1. a-Mo$_{61}$Zr$_{26}$Co$_{13}$: ML-r2SCAN meta-GGA (remark: a learned potential made the glass; the modulus is about 15% above a fully relaxed glass's) Young modulus 116 GPa
2. melt-quenched amorphous Se$_{49}$Y$_{29}$Te$_{22}$: ML-r2SCAN+rVV10 (remark: a learned potential made the glass) Young modulus 36.1 GPa
3. melt-quenched amorphous Te$_{82}$P$_{14}$Zn$_4$: ML-r2SCAN+rVV10 (remark: a learned potential made the glass) Young modulus 20.3 GPa
4. melt-quenched amorphous Si$_{0.15}$C$_{0.53}$N$_{0.15}$H$_{0.17}$ (mass density 2.709 g cm⁻³): ML-r2SCAN+rVV10 (remark: a learned potential made the glass) Young modulus 278 GPa
5. amorphous silicon phosphorus magnesium oxynitride (Si₀.₇₈P₀.₁₂Mg₀.₁O₁.₂₈₄N₀.₄₅₁): ML-r2SCAN+rVV10 (remark: a learned potential made the glass) Young modulus 105 GPa
6. amorphous Si59Ca28Y13 oxide: ML-r2SCAN+rVV10 (remark: a learned potential made the glass) Young modulus 75 GPa
7. melt-quenched amorphous Si$_{56}$Ca$_{35}$B$_9$: ML-r2SCAN meta-GGA (remark: a learned potential made the glass; the modulus is about 15% above a fully relaxed glass's) Young modulus 59 GPa
8. melt-quenched amorphous PbO-doped ZrO$_2$ (22 mol% PbO): ML-r2SCAN+rVV10 (remark: a learned potential made the glass) Young modulus 98 GPa
9. melt-quenched amorphous Nb$_2$O$_5$-doped Ta$_2$O$_5$ (7 mol% Nb$_2$O$_5$): ML-r2SCAN+rVV10 (remark: a learned potential made the glass) Young modulus 91 GPa
10. melt-quenched amorphous Ge$_{0.65}$Ca$_{0.35}$O$_{0.97}$N$_{0.46}$: ML-r2SCAN+rVV10 (remark: a learned potential made the glass) Young modulus 85 GPa
11. a-Fe$_{71}$P$_{18}$Nb$_{11}$: ML-r2SCAN meta-GGA (remark: a learned potential made the glass; the modulus is about 15% above a fully relaxed glass's) Young modulus 149 GPa
12. melt-quenched amorphous Si$_{0.91}$Nb$_{0.09}$O$_{1.56}$N$_{0.32}$: ML-r2SCAN+rVV10 (remark: a learned potential made the glass) Young modulus 89 GPa
13. melt-quenched amorphous B$_{15}$C$_8$N$_{21}$Si$_{56}$ (mass density 2.808 g cm⁻³): ML-r2SCAN+rVV10 (remark: a learned potential made the glass) Young modulus 196 GPa
14. melt-quenched amorphous Te$_{44}$Se$_{32}$Ge$_{24}$: ML-r2SCAN+rVV10 (remark: a learned potential made the glass) Young modulus 17.3 GPa
15. melt-quenched amorphous Zr$_{0.43}$In$_{0.29}$Si$_{0.28}$O$_{1.44}$N$_{0.27}$: ML-r2SCAN+rVV10 (remark: a learned potential made the glass) Young modulus 114 GPa
16. melt-quenched amorphous Li$_2$O-doped BaO (5.8 mol% Li$_2$O): ML-r2SCAN+rVV10 (remark: a learned potential made the glass) Young modulus 36.5 GPa